Estimates for ideal, clean interfaces

## Pm-3m FeRh(110) on P63/mmc Ti3SiC2(0001)
estimated r2SCAN+rVV10 results
work of separation: 4.3 J/m²

## thulium(10$\bar{1}$0) covered by PrMg(100)
estimated r2SCAN+rVV10 results
work of separation: 1.94 J/m²

## hexagonal cadmium sulfide (0001)B covered by Sb$_{2}$Te(0001)
estimated r2SCAN+rVV10 results
remark: this method failed a lab check: work of separation
work of separation: 0.42 J/m²

## YNi$_{2}$(111) covered by Ti$_{2}$InN(0001)
estimated r2SCAN+rVV10 results
work of separation: 3.46 J/m²

## Cs$_{2}$PtC$_{2}$(10$\bar{1}$0) covered by Cu$_{3}$Al(001)
estimated r2SCAN+rVV10 results
remark: this method failed a lab check: work of separation
work of separation: 0.64 J/m²

## tetragonal lead titanate (100) covered by Sb$_{2}$Te(0001)
estimated r2SCAN+rVV10 results
remark: this method failed a lab check: work of separation
work of separation: 0.43 J/m²

## C2/m CoGe(001) on I-42m Cu2WS4(001)
estimated r2SCAN+rVV10 results
remark: this method failed a lab check: work of separation
work of separation: 1.41 J/m²

## hafnium(0001)/indium oxide (110) (bixbyite type) stack
estimated r2SCAN+rVV10 results
remark: this method failed a lab check: a work of adhesion's change between two substrates
work of separation: 4.05 J/m²

## bismuth ruthenate (111) covered by chromium aluminum carbide (0001)
estimated r2SCAN+rVV10 results
work of separation: 3.61 J/m²

## Gd$_{3}$BiO$_{3}$(100) covered by ditungsten boride (001)
estimated r2SCAN+rVV10 results
remark: this method failed a lab check: work of separation
work of separation: 3.13 J/m²

## R-3m CdCN2(01-12) on R3m GeTe(11-20)
estimated r2SCAN+rVV10 results
work of separation: 0.43 J/m²

## tin dioxide (101) covered by germanium monosulfide (100)
estimated r2SCAN+rVV10 results
work of separation: 0.68 J/m²

## sodium fluoride (100) covered by palladium monotelluride (10$\bar{1}$0)
estimated r2SCAN+rVV10 results
remark: this method failed a lab check: work of separation
work of separation: 0.2 J/m²

## Im-3m Cr(100) on Fm-3m ScSb(100)
estimated r2SCAN+rVV10 results
work of separation: 2.41 J/m²

## Te$_{2}$SO$_{7}$(010) covered by Ba$_{2}$PCl(10$\bar{1}$4)
estimated r2SCAN+rVV10 results
work of separation: 0.56 J/m²

## hafnium germanate (001) covered by Pt$_{2}$Te$_{3}$(0001)
estimated r2SCAN+rVV10 results
remark: this method failed a lab check: work of separation
work of separation: 0.35 J/m²